Machine-learning estimates, not calculations

corundum alumina in R-3c, Br–vacancy pair moving on the O sublattice, q=+3 by ML-predicted r2SCAN meta-GGA => migration barrier 3.01 eV
zinc-blende ZnTe in F-43m, migration of the N interstitial, q=-3 by surrogate r2SCAN meta-GGA => migration barrier 1.44 eV
bixbyite scandium oxide in Ia-3, migration of the Mn interstitial, q=+2 by estimated r2SCAN meta-GGA => migration barrier 1.12 eV
zircon-type hafnium silicate in I4₁/amd, migration of the Sc interstitial, q=+3 by ML-HSE06 hybrid DFT => migration barrier 0.7 eV
diamond-cubic silicon in Fd-3m, F–vacancy pair moving on the Si sublattice, q=-1 by ML-estimated HSE06 hybrid DFT => migration barrier 2.01 eV
3C-silicon carbide in F-43m, Nb–vacancy pair moving on the Si sublattice, q=-1 by ML-r2SCAN meta-GGA => migration barrier 4.47 eV
zinc-blende ZnSe in F-43m, Si–vacancy pair moving on the Zn sublattice, q=0 by ML-predicted r2SCAN meta-GGA => migration barrier 1.9 eV
ordered ferroelectric Hf₀.₅Zr₀.₅O₂ in Pc, migration of the Cr interstitial, q=+2 by ML-r2SCAN meta-GGA => migration barrier 2.38 eV
HfO2 in P21/c, Sr migration by the interstitial mechanism, monoclinic, charge +2 by surrogate HSE06 hybrid DFT => migration barrier 2.35 eV
garnet YAG in Ia-3d, migration of the Ru interstitial, q=+1 by surrogate r2SCAN meta-GGA => migration barrier 1.24 eV
monoclinic zirconia in P2₁/c, migration of the B interstitial, q=+1 by ML-r2SCAN meta-GGA => migration barrier 1.33 eV
Ga2O3 in C2/m, In migration by the interstitial mechanism, β-phase, charge +1 by ML-predicted HSE06 hybrid DFT => migration barrier 0.97 eV
rhombohedral yttrium oxyfluoride in R-3m, B–vacancy pair moving on the Y sublattice, q=-3 by surrogate HSE06 hybrid DFT => migration barrier 2.32 eV
wurtzite zinc oxide in P6₃mc, migration of the Fe interstitial, q=+2 by ML-estimated r2SCAN meta-GGA => migration barrier 0.95 eV
cuprite cuprous oxide in Pn-3m, migration of the vanadium interstitial, q=0 by surrogate r2SCAN meta-GGA => migration barrier 0.82 eV
hexagonal lanthanum oxide in P-3m1, Lu–vacancy pair moving on the La sublattice, q=-3 by ML-r2SCAN meta-GGA => migration barrier 1.93 eV
SrTiO3 in I4/mcm, Al migration by the interstitial mechanism, tetragonal, charge +3 by surrogate HSE06 hybrid DFT => migration barrier 0.86 eV
zinc-blende gallium arsenide in F-43m, migration of the Zr interstitial, q=+4 by ML-estimated HSE06 hybrid DFT => migration barrier 2.2 eV
rhombohedral lanthanum aluminate in R-3c, migration of the Ta interstitial, q=+2 by estimated r2SCAN meta-GGA => migration barrier 1.86 eV
zinc-blende aluminum arsenide in F-43m, migration of the Co interstitial, q=+1 by ML-predicted r2SCAN meta-GGA => migration barrier 0.58 eV
α-quartz silica in P3₂21, migration of the Cu interstitial, q=0 by ML-predicted r2SCAN meta-GGA => migration barrier 0.14 eV
zinc-blende boron nitride in F-43m, Lu–vacancy pair moving on the B sublattice, q=-3 by ML-predicted r2SCAN meta-GGA => migration barrier 3.68 eV
zircon-type ZrSiO₄ in I4₁/amd, migration of the Pd interstitial, q=0 by surrogate r2SCAN meta-GGA => migration barrier 0.16 eV
rock-salt magnesium oxide in Fm-3m, migration of the Nb interstitial, q=+1 by ML-r2SCAN meta-GGA => migration barrier 0.86 eV
zinc-blende gallium antimonide in F-43m, migration of the Sn interstitial, q=+2 by surrogate r2SCAN meta-GGA => migration barrier 1.18 eV
rhombohedral lithium tantalate in R3c, migration of the Ge interstitial, q=0 by estimated r2SCAN meta-GGA => migration barrier 0.86 eV
wurtzite gallium nitride in P6₃mc, Fe–vacancy pair moving on the Ga sublattice, q=-1 by ML-r2SCAN meta-GGA => migration barrier 2.49 eV
bulk 2H-molybdenum disulfide in P6₃/mmc, migration of the vanadium interstitial, q=+1 by estimated HSE06 hybrid DFT => migration barrier 1.04 eV
rock-salt titanium nitride in Fm-3m, Pt–vacancy pair moving on the N sublattice by estimated r2SCAN meta-GGA => migration barrier 3.64 eV
zinc-blende gallium phosphide in F-43m, migration of the Sn interstitial, q=+2 by surrogate r2SCAN meta-GGA => migration barrier 1.34 eV
fluorite-type calcium fluoride in Fm-3m, migration of the Se interstitial, q=0 by ML-estimated r2SCAN meta-GGA => migration barrier 0.67 eV
fluorite-type cobalt disilicide in Fm-3m, Re–vacancy pair moving on the Si sublattice by surrogate r2SCAN meta-GGA => migration barrier 2.38 eV